According to ML-r2SCAN, MnPb15O24 in C2 has an E_coh per atom of 4.05 eV/atom.
At the ML-r2SCAN level, Sn8Ag2Sb in P4/mmm shows a solar absorptance of an opaque sample of 16.5 %.